Q: What does ML-r²SCAN with HSE06 band edges give for VPd2 deposited on ZnS(110) (remark: this method failed a lab check)?
A: The Schottky barrier to the conduction band is 1.4 eV.

Task: estimate the ML-r2SCAN result for SrZn15Si8O32 (space group P1, no. 1).
Answer: B_0 100 GPa